Surrogate-model predictions for possibly hypothetical materials (not simulated directly).

La4Sn2Ta2O13 (C2221), (110) surface by ML-r2SCAN => γ_surf 0.77 J m-2
a-Al₀.₈Ho₀.₂Te₁.₅/GaN by ML-r²SCAN with hybrid band edges (remark: a learned potential made the glass; this method failed a lab check; 4f levels left out) => electron barrier height 1.38 eV